formula	functional	remark	electron barrier [eV]
body-centered tetragonal In(101) on an orthorhombic BaSiN2(010) substrate	ML-r2SCAN+rVV10 with HSE06 band edges	this method failed a lab check	3.22